A fitted model's guesses

[an ML model of a dielectric-dependent hybrid + spin-orbit coupling] β-In0.5Al1.5O3/β-Al1.25In0.25Ga0.5O3 heterojunction on β-Al0.75Ga1.25O3(001) (remark: this method failed a lab check): band offset VBM(first layer) − VBM(second layer) = 0.0 eV
[an ML model of a dielectric-dependent hybrid + spin-orbit coupling] lanthanum scandate/YLuO3 heterojunction on YInO3(001) (remark: this method failed a lab check): band offset VBM(first layer) − VBM(second layer) = -0.4 eV
[an ML model of a dielectric-dependent hybrid + spin-orbit coupling] Na0.5K0.5SbO3/silver niobate heterojunction on LaGaO3(001) (remark: this method failed a lab check): band offset VBM(first layer) − VBM(second layer) = -1.6 eV
[an ML model of a dielectric-dependent hybrid + spin-orbit coupling] SrHf0.5Ti0.5O3/NaSbO3 on LaAlO3(001) (remark: this method failed a lab check): band offset VBM(first layer) − VBM(second layer) = 0.9 eV
[an ML model of a dielectric-dependent hybrid + spin-orbit coupling] β-In0.25Al0.75GaO3/β-In0.5Al1.5O3 heterojunction on β-Ga2O3(001) (remark: this method failed a lab check): band offset VBM(first layer) − VBM(second layer) = 0.2 eV
[an ML model of a dielectric-dependent hybrid + spin-orbit coupling] β-Al1.25Ga0.75O3/β-Al0.75Ga1.25O3 on β-Al0.5In0.5GaO3(010) (remark: this method failed a lab check): band offset VBM(first layer) − VBM(second layer) = -0.1 eV
[an ML model of a dielectric-dependent hybrid + spin-orbit coupling] β-AlGaO3/β-Ga2O3 on β-Al0.5In0.25Ga1.25O3(010) (remark: this method failed a lab check): band offset VBM(first layer) − VBM(second layer) = 0.0 eV
[an ML model of a dielectric-dependent hybrid + spin-orbit coupling] β-Al0.5In0.25Ga1.25O3/β-Al1.5In0.25Ga0.25O3 on β-In0.5Ga1.5O3(010) (remark: this method failed a lab check): band offset VBM(first layer) − VBM(second layer) = 0.3 eV